Within ML-r²SCAN+U, CaCr2Ge4O12 [C2] (at 300 K) is found to have an isotope-pure lattice thermal conductivity (LTC) of 4.8 W m-1 K-1.

Within ML-r²SCAN, a neutral O vacancy in La3SbO3 [C2/m] (O-rich) is found to have a formation energy of 6.47 eV.

Within ML-r²SCAN with HSE06 band edges, K on Zn's site in CaZnSi2O6 [C2/c] (in the growth that favours it most) (remark: further charges may be stable) is found to have an E<sub>form</sub> (E<sub>F</sub> at midgap) of 2.14 eV.

Within ML-r²SCAN, Mo<sub>3</sub>Ga/ZnTe(001) is found to have a specific interfacial energy of 1.64 J/m².

Selenium at the fluorine position in magnesium gold fluoride MgAu<sub>2</sub>F<sub>8</sub> [P2<sub>1</sub>/c] was studied in ML-r²SCAN with HSE06 band edges (remark: further charges may be stable), where its charge-state transition level (+/0) referenced to the VBM equals 1.79 eV.

the MoBa–SiO<sub>2</sub> interface was studied in ML-r²SCAN (remark: a learned potential made the glass; this method failed a lab check), where its effective workfunction Φ<sub>eff</sub> equals 2.86 eV.

Within ML-r²SCAN+rVV10, the Ru(0001)/PtSi(111) interface (remark: this method failed a lab check) is found to have a work of separation (WoS) of 3.85 J/m².

The (110) face of nickel tin selenide Ni<sub>3</sub>SnSe<sub>10</sub> [Pm-3m] was studied in an ML model of the study of adsorption in HSE06 (starting from r²SCAN's structures), where its hydrogen adsorption energy calculated with the HSE06 hybrid functional equals -0.22 eV.

Sr2AlRuO6 [R-3m] was studied in ML-r²SCAN, where its electron band mass equals 2.70 mₑ.

Within ML-r²SCAN+rVV10, Ce1 Li1 P7 Sr4 Zn4 [R3m] is found to have a G of 42.4 GPa.

The (010) face of Li-Rh-Zn compound LiRh<sub>2</sub>Zn<sub>3</sub> [Cmmm] was studied in ML-r²SCAN+rVV10, where its work function Φ equals 3.96 eV.

amorphous Hf-Ba-O (cation ratio Hf:Ba = 88:12) was studied in ML-r²SCAN+rVV10 (remark: a learned potential made the glass), where its ρ equals 8.80 g/cm³.